Surrogate-model predictions

ML-estimated HSE run on 2H-molybdenum disulfide, vanadium interstitial neighboring a chromium interstitial finished: binding energy Eb (positive = bound) for EF at midgap = 0.25 eV
estimated HSE06 run on ferroelectric orthorhombic HfO2, bromine on the oxygen site paired with cadmium substituting for hafnium finished: energy lowering upon pairing, Br_O(+3) + Cd_Hf(0) → Br_O–Cd_Hf(+3) = 1.54 eV
estimated HSE06 run on alpha-Al2O3 [R-3c], carbon substituting for aluminum next to substitutional lutetium on the aluminum sublattice finished: stabilization energy of the pair in C_Al(+2) + Lu_Al(0) → C_Al–Lu_Al(+2) = 0.67 eV
surrogate HSE06 run on 4H-SiC, Cr_C substitution paired with a C atom at an interstitial site (remark: shallow levels aren't counted) finished: transition level above valence band (+3/+2) = 0.16 eV
surrogate r2SCAN run on ZnSe, Te on interstitial sites [+2], zinc-blende finished: hopping barrier for long-range diffusion = 0.86 eV
ML-r2SCAN run on wurtzite AlN, Ru interstitial carrying total charge 0 finished: kinetic barrier to long-range diffusion = 1.77 eV
ML-HSE06 run on zinc-blende GaAs, extra, interstitial Li atom beside interstitial As finished: binding energy (positive if they attract) (As_i(0) + Li_i(+1) → As_i–Li_i(+1)) = 0.32 eV
surrogate HSE06 run on m-ZrO2, nearest-neighbour pair of an extra Mn atom between lattice sites and the Fe-on-Zr substitution (remark: shallow levels aren't counted) finished: energy of the +2/+1 transition below the conduction band bottom = 3.21 eV
estimated r2SCAN run on C [Fd-3m], Mo migration by the interstitial mechanism, diamond-cubic, charge +2 finished: diffusion barrier = 3.13 eV
ML-estimated HSE06 run on diamond cubic Si, silicon vacancy paired with interstitial cobalt finished: binding energy (positive if they attract) (v_Si(-1) + Co_i(+1) → v_Si–Co_i(0)) = 1.73 eV
ML-estimated HSE06 run on Hf0.5Zr0.5O2 in hafnia's polar orthorhombic form, with Hf and Zr in alternate (001) planes, In on Zr's site next to interstitial F finished: neutral binding energy = 1.16 eV
estimated HSE06 run on hexagonal La2O3, In occupying one La site next to the S_O substitutional defect (remark: shallow levels aren't counted) finished: transition level above valence band (+8/+6) = 0.47 eV